Estimates for ideal, clean interfaces

Nb2B3(010) grown on Hf3Ge2(100) | surrogate r²SCAN+rVV10 | work of separation W_sep 4.01 J m⁻²